A fitted model's guesses for known or invented materials (not simulated directly):

ML-r2SCAN meta-GGA gives Tm2OsSi6 [Pbam] a ratio of absorption cross-section to particle volume for a small sphere suspended in water at wavelengths of 400 to 700 nm of 10.0 μm²/μm³.
ML-r2SCAN meta-GGA gives InZn5Sn [P4/mmm] a ratio of absorption cross-section to particle volume for a small sphere suspended in water at wavelengths of 400 to 700 nm of 5.34 μm²/μm³.
ML-r2SCAN meta-GGA gives La2Cu4MgSi3 [P-4m2, No. 115] a ratio of absorption cross-section to particle volume for a small sphere suspended in water at wavelengths of 400 to 700 nm of 16.6 μm²/μm³.
ML-r2SCAN meta-GGA predicts that Ti9Fe4Mo8W3 [I212121, No. 24] has a ratio of absorption cross-section to particle volume for a small sphere suspended in water at wavelengths of 400 to 700 nm of 10.6 μm²/μm³.
ML-r2SCAN meta-GGA gives Y2FeCu3 [Cm] a ratio of absorption cross-section to particle volume for a small sphere suspended in water at wavelengths of 400 to 700 nm of 18.6 μm²/μm³.
ML-r2SCAN meta-GGA gives Fe3Se [P21/m, No. 11] a ratio of absorption cross-section to particle volume for a small sphere suspended in water at wavelengths of 400 to 700 nm of 15.7 μm²/μm³.
ML-r2SCAN meta-GGA gives Ta16FePt3 [Cmmm, No. 65] a ratio of absorption cross-section to particle volume for a small sphere suspended in water at wavelengths of 400 to 700 nm of 12.1 μm²/μm³.
ML-r2SCAN meta-GGA predicts that Ti4GePt3 [P-3m1, No. 164] has a ratio of absorption cross-section to particle volume for a small sphere suspended in water at wavelengths of 400 to 700 nm of 13.6 μm²/μm³.
ML-r2SCAN meta-GGA predicts that LaRh5 [Cmmm] has a ratio of absorption cross-section to particle volume for a small sphere suspended in water at wavelengths of 400 to 700 nm of 12.7 μm²/μm³.
ML-r2SCAN meta-GGA gives Sc3GaC3 [Cmcm, No. 63] a ratio of absorption cross-section to particle volume for a small sphere suspended in water at wavelengths of 400 to 700 nm of 15.5 μm²/μm³.
ML-r2SCAN meta-GGA predicts that Nb12Ag3Ge [Pmmm, No. 47] has a ratio of absorption cross-section to particle volume for a small sphere suspended in water at wavelengths of 400 to 700 nm of 11.6 μm²/μm³.
ML-r2SCAN meta-GGA gives SrMg5As3 [Cmcm] a ratio of absorption cross-section to particle volume for a small sphere suspended in water at wavelengths of 400 to 700 nm of 7.88 μm²/μm³.
ML-r2SCAN meta-GGA gives Ni4Pd4Te [I4/mmm, No. 139] a ratio of absorption cross-section to particle volume for a small sphere suspended in water at wavelengths of 400 to 700 nm of 17.3 μm²/μm³.
ML-r2SCAN meta-GGA gives Nb3VCo4Tc [C2/m, No. 12] a ratio of absorption cross-section to particle volume for a small sphere suspended in water at wavelengths of 400 to 700 nm of 8.93 μm²/μm³.
ML-r2SCAN meta-GGA gives In5Sb [Cmmm, No. 65] a ratio of absorption cross-section to particle volume for a small sphere suspended in water at wavelengths of 400 to 700 nm of 5.43 μm²/μm³.
ML-r2SCAN meta-GGA predicts that VAl2In [P4/mmm, No. 123] has a ratio of absorption cross-section to particle volume for a small sphere suspended in water at wavelengths of 400 to 700 nm of 9.6 μm²/μm³.
ML-r2SCAN meta-GGA predicts that AlFeCoRh [Pmmm, No. 47] has a ratio of absorption cross-section to particle volume for a small sphere suspended in water at wavelengths of 400 to 700 nm of 12.6 μm²/μm³.
ML-r2SCAN meta-GGA predicts that LaPt2Zn10 [Fmmm, No. 69] has a ratio of absorption cross-section to particle volume for a small sphere suspended in water at wavelengths of 400 to 700 nm of 17.2 μm²/μm³.
ML-r2SCAN meta-GGA predicts that Ta7ZnCoSn2 [Imm2, No. 44] has a ratio of absorption cross-section to particle volume for a small sphere suspended in water at wavelengths of 400 to 700 nm of 11.9 μm²/μm³.
ML-r²SCAN+rVV10 gives RhTe4 [P21/c] a ratio of absorption cross-section to particle volume for a small sphere suspended in water at wavelengths of 400 to 700 nm of 12.1 μm²/μm³.
ML-r2SCAN meta-GGA gives NdPt2As2 [P4/nmm, No. 129] a ratio of absorption cross-section to particle volume for a small sphere suspended in water at wavelengths of 400 to 700 nm of 15.5 μm²/μm³.
ML-r2SCAN meta-GGA predicts that Li2AgAu [Fm-3m, No. 225] has a ratio of absorption cross-section to particle volume for a small sphere suspended in water at wavelengths of 400 to 700 nm of 26.4 μm²/μm³.
ML-r2SCAN meta-GGA gives Cr2IrSi [Immm, No. 71] a ratio of absorption cross-section to particle volume for a small sphere suspended in water at wavelengths of 400 to 700 nm of 9.2 μm²/μm³.
ML-r2SCAN meta-GGA gives Mg2Rh9Al16 [Immm, No. 71] a ratio of absorption cross-section to particle volume for a small sphere suspended in water at wavelengths of 400 to 700 nm of 20.0 μm²/μm³.
ML-r2SCAN meta-GGA gives Sc2RuSi3 [P63/mmc, No. 194] a ratio of absorption cross-section to particle volume for a small sphere suspended in water at wavelengths of 400 to 700 nm of 11.7 μm²/μm³.
ML-r2SCAN meta-GGA gives BaCa6Al2Sn2Au6 [P-4m2, No. 115] a ratio of absorption cross-section to particle volume for a small sphere suspended in water at wavelengths of 400 to 700 nm of 25.0 μm²/μm³.
ML-r2SCAN meta-GGA gives Pd4Ca5Al [P-1, No. 2] a ratio of absorption cross-section to particle volume for a small sphere suspended in water at wavelengths of 400 to 700 nm of 36.4 μm²/μm³.
ML-r2SCAN meta-GGA predicts that Li3Ti3FePd [R-3m, No. 166] has a ratio of absorption cross-section to particle volume for a small sphere suspended in water at wavelengths of 400 to 700 nm of 15.5 μm²/μm³.
ML-r2SCAN meta-GGA gives Zr3V2S4 [R-3, No. 148] a ratio of absorption cross-section to particle volume for a small sphere suspended in water at wavelengths of 400 to 700 nm of 16.6 μm²/μm³.
ML-r2SCAN meta-GGA predicts that Y4HOS2 [P2/m] has a ratio of absorption cross-section to particle volume for a small sphere suspended in water at wavelengths of 400 to 700 nm of 37.5 μm²/μm³.
ML-r2SCAN meta-GGA predicts that ScRuIn17 [R3m, No. 160] has a ratio of absorption cross-section to particle volume for a small sphere suspended in water at wavelengths of 400 to 700 nm of 8.10 μm²/μm³.
ML-r2SCAN meta-GGA gives Zn12Au3Ga [P4/mmm, No. 123] a ratio of absorption cross-section to particle volume for a small sphere suspended in water at wavelengths of 400 to 700 nm of 8.13 μm²/μm³.